Surrogate-model predictions

* monoclinic HfO₂, complex of the Hf vacancy and a Cd-on-Hf substitution (V_Hf–Cd_Hf): surrogate HSE06 hybrid DFT (remark: shallow levels aren't counted) (-3/-2) triple acceptor level above the valence band 2.39 eV